Mg14ZnCoO16 [P4/mmm] / ML-r2SCAN+U shifted to the HSE06 gap / double refraction for 589 nm light 0.0075
SbP4O12 [P-1] / ML-r2SCAN+U shifted to the HSE06 gap / double refraction for 589 nm light 0.077
C36Ge44 [P-1, #2] / ML-r2SCAN+rVV10 shifted to the HSE06 gap / double refraction for 589 nm light 0.165
BiRhCl6 [C2, #5] / ML-r2SCAN+rVV10 shifted to the HSE06 gap / double refraction for 589 nm light 0.123
K2Cd(SeO3)2 [R-3m, #166] / ML-r2SCAN shifted to the HSE06 gap / double refraction for 589 nm light 0.157
PmScSiO5 [P212121] / ML-r2SCAN shifted to the HSE06 gap / double refraction for 589 nm light 0.030
KCu3Ni3Sc(P2O7)4 [P1, #1] / ML-r2SCAN+U shifted to the HSE06 gap / double refraction for 589 nm light 0.067
CsNaSeO3 [P-3m1, #164] / ML-r2SCAN shifted to the HSE06 gap / double refraction for 589 nm light 0.102
Ac2YInO6 [C2/m] / ML-r2SCAN+U shifted to the HSE06 gap / double refraction for 589 nm light 0.037
Rb3PrF6 [C2/m] / ML-r2SCAN shifted to the HSE06 gap / double refraction for 589 nm light 0.0036
Ca5Y8Ni4O21 [I4/m, #87] / ML-r2SCAN+U shifted to the HSE06 gap / double refraction for 589 nm light 0.0244
AcCrBiO6 [P42/mnm] / ML-r2SCAN shifted to the HSE06 gap / double refraction for 589 nm light 0.154
Yb2Zn(SO4)2(TeO3)2 [P-1, #2] / ML-r2SCAN shifted to the HSE06 gap / double refraction for 589 nm light 0.066
C8H22Al2Cl2N2O8P2 [P-1, #2] / ML-r2SCAN+rVV10 shifted to the HSE06 gap / double refraction for 589 nm light 0.0207
Ru3O5F3 [Cc, #9] / ML-r2SCAN+U shifted to the HSE06 gap / double refraction for 589 nm light 1.43
Tl6Te2O7 [P-3, #147] / ML-r2SCAN shifted to the HSE06 gap / double refraction for 589 nm light 0.072
Ca2H3F [P-3m1, #164] / ML-r2SCAN shifted to the HSE06 gap / double refraction for 589 nm light 0.162
KAg7Pb2O7 [P21/c, #14] / ML-r2SCAN shifted to the HSE06 gap / double refraction for 589 nm light 0.150
Cs3Mg2HgF9 [P-3m1, #164] / ML-r2SCAN shifted to the HSE06 gap / double refraction for 589 nm light 0.0021
Tl5Mn3H2Cl6 [Cmcm, #63] / ML-r2SCAN+rVV10 shifted to the HSE06 gap / double refraction for 589 nm light 0.077
Ga2Ni2Ge2Mo3O14 [P-1] / ML-r2SCAN+U shifted to the HSE06 gap / double refraction for 589 nm light 0.29
Bi2Te2ICl [P3m1] / ML-r2SCAN shifted to the HSE06 gap + SOC / double refraction for 589 nm light 0.51
Ca2Cu2HfSe5 [C2/m, #12] / ML-r2SCAN+rVV10 shifted to the HSE06 gap / double refraction for 589 nm light 0.46
NaLiTlF5 [C2/c, #15] / ML-r2SCAN shifted to the HSE06 gap / double refraction for 589 nm light 0.033